Within an ML model of a dielectric-dependent hybrid with spin–orbit coupling, β-Al1.25Ga0.75O3/β-Al1.5Ga0.5O3 on β-Ga2O3(001) (remark: this method failed a lab check) is found to have a conduction band lineup (β-Al<sub>1.5</sub>Ga<sub>0.5</sub>O<sub>3</sub> measured from β-Al<sub>1.25</sub>Ga<sub>0.75</sub>O<sub>3</sub>) of 0.16 eV.

NaTa0.25Nb0.75O3/KNbO3 on Ba0.5Pb0.5Sn0.5Ti0.5O3(001) was studied in an ML model of a dielectric-dependent hybrid with spin–orbit coupling (remark: this method failed a lab check), where its conduction band lineup (KNbO<sub>3</sub> measured from NaTa<sub>0.25</sub>Nb<sub>0.75</sub>O<sub>3</sub>) equals -0.36 eV.

a β-Al<sub>x</sub>In<sub>1−x</sub>GaO<sub>3</sub> (x = 0.5)/β-Ga<sub>2</sub>O<sub>3</sub> heterostructure, pseudomorphic on β-Al<sub>1.25</sub>In<sub>0.25</sub>Ga<sub>0.5</sub>O<sub>3</sub>(010) was studied in an ML model of a dielectric-dependent hybrid with spin–orbit coupling (remark: this method failed a lab check), where its conduction band lineup (β-Ga<sub>2</sub>O<sub>3</sub> measured from β-Al<sub>0.5</sub>In<sub>0.5</sub>GaO<sub>3</sub>) equals 0.16 eV.

Within an ML model of a dielectric-dependent hybrid with spin–orbit coupling, a β-(In<sub>x</sub>Ga<sub>1−x</sub>)<sub>2</sub>O<sub>3</sub> (x = 0.125)/β-(Al<sub>x</sub>Ga<sub>1−x</sub>)<sub>2</sub>O<sub>3</sub> (x = 0.625) heterostructure, pseudomorphic on β-Al<sub>1.25</sub>Ga<sub>0.75</sub>O<sub>3</sub>(001) (remark: this method failed a lab check) is found to have a conduction band lineup (β-Al<sub>1.25</sub>Ga<sub>0.75</sub>O<sub>3</sub> measured from β-In<sub>0.25</sub>Ga<sub>1.75</sub>O<sub>3</sub>) of 1.47 eV.